Estimates, from a fitted model

For each compound: ML-estimated band-gap energy [eV]; ML-estimated melting point [K]; ML-estimated volume per atom [Å³ per atom]; ML-estimated polycrystalline bulk modulus [GPa]; ML-estimated ΔH_f [eV atom⁻¹]
In₀.₀₈Ga₀.₉₂AgTe₂, 1.27 995 29.9 40.5 -0.32
EuErCuS0.9O2.1, 1.98 1775 15.75 94 -2.70
KYSnS₄, 2.52 1214 27.0 28.4 -1.45
Al₁.₁Ga₀.₉O₃, 6.41 2000 9.24 224 -2.94
Rb₂PdBr₀.₃Cl₅.₇, 1.89 679 27.4 14.5 -1.39
Gd0.5La0.5Cl3, 5.97 973 25.5 38.2 -2.71
Gd0.99Ga0.01Br2.25I0.75, 3.87 963 34.3 20.5 -2.02
Zn0.28Hg0.72Se, 0.44 1133 26.7 55 -0.38
K₂ZrTe₃, 1.21 1150 36.5 17.5 -1.19
Mn0.96Mg0.04TiO3, 2.54 1755 10.87 171 -2.85
Ba₆Fe₂CuW₂O₁₆, 2.02 1848 13.63 133 -2.62
Ga₀.₀₄Sn₀.₉₅In₀.₀₄S₀.₀₄Te₀.₉₆, 0.34 881 31.6 35.4 -0.31
Mg6Pd6O24H12, 2.14 1202 8.78 112 -1.41
In₈S₃.₇₂Te₁₁.₂₈ [#15], 1.20 922 31.2 25.4 -0.39
FeCuTeO, 0.27 1135 17.40 63 -0.70
Sr1.84Cd0.16V3Se5O18, 2.39 1108 14.14 46.2 -1.82
Ba₁.₈₁₂H₂.₄₁₈O₀.₂Br, 3.35 1087 22.3 29.2 -1.38
V₂CdS₄, 1.03 1587 19.07 93 -0.98
InTe₀.₈₉₁Se₀.₀₉₉, 0.56 917 30.5 33.2 -0.41
Be3Al2Ge6O18 [P6/mcc], 6.66 1854 12.10 157 -2.46
La(NO₃)₃, 5.16 700 13.26 32.6 -1.02
Rb₂SnTeO₆, 3.11 1501 14.03 116 -1.77
Cu0.8Ag1.2ZnSnS4, 1.58 1198 21.6 61 -0.53
Li₁.₉₆Na₀.₀₄ZnSnS₄, 2.87 1199 21.4 42.6 -1.06